Compound & Space group & Functional & HSE06 ΔE_ads(O) [eV] \\
\hline
HfCa2O4(001) slab & Pbca, #61 & an ML model of the study of adsorption in HSE06 (starting from r2SCAN+rVV10's structures) & 2.6 \\